| Formula | Symmetry | Functional | DOS(EF) [per eV per atom] |
|---|---|---|---|
| LaAuGa6 intermetallic | P4/mmm, tetragonal | ML-r2SCAN meta-GGA | 0.233 |